Predictions of a model fitted to DFT for possibly hypothetical materials (not simulated directly).

With ML-r²SCAN+rVV10 with HSE06 band edges, we obtain for titanium trialuminide (101) [I4/mmm] on platinum(II) sulfide (101) [P42/mmc] (remark: this method failed a lab check) an electron barrier of 0.7 eV.
Calculations on Ca2ZrPt7P3 (Pc) with ML-r²SCAN yield a plasma frequency of 2.4 eV.
Calculations on a (021)-oriented surface of Sn12O23 (P1) with ML-r²SCAN yield a surface energy of 1.2 J/m².
With ML-r²SCAN, we obtain for glassy Pb-Al-Ti-O (cation ratio Pb:Al:Ti = 44:42:14) (remark: a learned potential made the glass) a static dielectric constant of 16.
Calculations on the (10-10) surface of Rb2Sc2In2O7 (P-31m) (from the bulk band edges) with ML-HSE yield an ionization potential of 5.5 eV.
Calculations on Bi2B8O15 (P-1) with ML-r²SCAN yield a bulk modulus of 30 GPa.
With ML-r²SCAN+rVV10, we obtain for a film of copper(100) [Fm-3m] on sodium yttrium sulfide (10-14) [R-3m] (remark: this method failed a lab check) a work of separation of 1.1 J/m².
With ML-r²SCAN+rVV10, we obtain for a (101)-oriented surface of Bi2Si2O7 (P43212) an ionization potential of 6.2 eV.
With ML-r²SCAN, we obtain for BaIrSi (P213) a plasma frequency of 3.0 eV.
Calculations on CaCuW2Se2O12 (P-1) (temperature: 300) with ML-r²SCAN yield a mean lattice thermal conductivity with one isotope of each element at 300 K by the Boltzmann equation in r2SCAN of 2.0 W/(m K).
Calculations on an isolated S solute atom in Pt with ML-r²SCAN yield a heat of solution from its element of 1.8 eV.
Calculations on V on Ti's site in Hf2TiS6 (C2/m) with ML-HSE (remark: further charges may be stable) yield a transition level above valence band (0/-1) of 0.5 eV.
Calculations on the interface between a-GaYO3 and indium phosphide with ML-r²SCAN with hybrid band edges (remark: a learned potential made the glass; this method failed a lab check) yield an electron barrier of 1.7 eV.
Calculations on a rhodium(001) coating on barium tungstate (101) with ML-r²SCAN+rVV10 with HSE06 band edges yield an electron barrier of 2.5 eV.
With ML-r²SCAN, we obtain for LaCuGa3 (I4mm) (remark: without LO-TO splitting) a top optical phonon of 225 cm⁻¹.
Calculations on amorphous Hf53Ti21Si15Y11 oxide with ML-r²SCAN with HSE06's shift (remark: a learned potential made the glass; this method failed a lab check) yield a predicted Tauc gap of 4.4 eV.
Calculations on Dy3Mg4In3Co8 (Cmmm) with ML-HSE (remark: 4f levels left out) yield a predicted band gap of 0.0 eV.
Calculations on amorphous Fe64B21C5Co10 with ML-r²SCAN (remark: a learned potential made the glass; the modulus is about 15% above a fully relaxed glass's) yield a Young's modulus of 188 GPa.
With ML-r²SCAN+rVV10, we obtain for PuMgIn3Te4Br7 (P-1) a mean electron mass of 17 electron masses.
With ML-r²SCAN+rVV10, we obtain for a niobium(110) coating on ditungsten carbide (101) (remark: this method failed a lab check) a work of separation of 4.8 J/m².
With ML-r²SCAN+rVV10 with HSE06 band edges, we obtain for magnesium silicon nitride (010) [Pna21]/zinc silicon arsenide (100) [I-42d] a valence offset (film less substrate) of -2.0 eV.
Calculations on a film of Mg2PN3(100) [Cmc21] on LaRh(010) [Cmcm] with ML-r²SCAN+rVV10 (remark: this method failed a lab check) yield a work of separation of 1.4 J/m².
With ML-r²SCAN+rVV10, we obtain for a film of tantalum carbide (100) [Fm-3m] on strontium titanate (100) [Pm-3m] (remark: this method failed a lab check) a work of separation of 1.6 J/m².
Calculations on Rb on Ge's site in Rb3GeSe3 (C2/m) with ML-DD-RSH-CAM (remark: further charges may be stable) yield a transition level above valence band (+1/0) of 1.3 eV.
With ML-r²SCAN with hybrid band edges, we obtain for the interface between a-Zr0.9Be0.1O1.9 and 4H-SiC (remark: a learned potential made the glass; this method failed a lab check) an electron barrier of 0.4 eV.
Calculations on a film of tantalum(110) [Im-3m] on LaBS2(110) [I-42d] with ML-r²SCAN+rVV10 (remark: this method failed a lab check) yield a work of separation of 2.4 J/m².
Calculations on glassy Ta-Ti-Nb-Ge-O (cation ratio Ta:Ti:Nb:Ge = 53:20:15:12) with ML-r²SCAN (remark: a learned potential made the glass) yield a static dielectric constant of 19.
With ML-r²SCAN+rVV10, we obtain for P63mc CdS(0001)A on I-42d ZnGeP2(110) (remark: this method failed a lab check) a work of separation of 0.8 J/m².
Calculations on Sr2Mg2As2Se (R-3m) with ML-r²SCAN yield an energy of formation of -1.5 eV per atom.
Calculations on platinum monogermanide (001) [Pnma] on thallium hexachloroplatinate (110) [Fm-3m] with ML-r²SCAN+rVV10 with HSE06 band edges (remark: this method failed a lab check) yield an electron barrier of 0.3 eV.
Calculations on a (101)-oriented surface of HfScFe (Pnma) with ML-r²SCAN yield a surface energy of 1.6 J/m².
Calculations on Gd8Nb7VO32 (C2) with ML-r²SCAN yield a shear modulus of 54 GPa.